Estimates, from a fitted model

# ML-estimated temperature of fusion [K]; ML-estimated ΔH_f [eV/at.]; ML-estimated highest optical phonon frequency [THz]; ML-estimated polycrystalline bulk modulus [GPa]; ML-estimated hardness [GPa]
Li8Mn3FeO16 is 962, -1.8, 25.5, 66, 3.57
SnTe2 is 842, -0.21, 5.20, 29.0, 0.92
InCl2 [Imma] is 533, -1.2, 9.44, 15.9, 0.72
Al0.2Nd1.8Se3 is 1751, -2.1, 8.07, 70, 3.18
CsAg2Br3 is 623, -1.0, 5.06, 12.0, 0.379
Tl2CdSiS4 is 976, -0.66, 15.9, 28.2, 1.20
SmTaO is 2309, -1.9, 11.7, 141, 7.2
AgTmS2 is 1477, -1.5, 8.68, 65, 1.66
Cu12Sb4Te13 [I-43m] is 855, -0.15, 5.75, 37.0, 1.99
Ge2Ir is 1406, -0.29, 6.84, 166, 6.2
Cs3TbI6 is 992, -1.7, 4.24, 10.4, 0.51
CuP2Ir2S7 is 1078, -0.42, 17.5, 49.0, 3.98
Nd2Br3N is 1263, -2.1, 11.5, 38.5, 2.14
Cs1.48Rb0.52 is 312, -0.06, 4.17, 2.16, 0.192
La3EuHg6Rh2 is 1165, -0.59, 5.01, 65, 2.26
TiH2O is 1156, -1.3, 51.9, 99, 6.0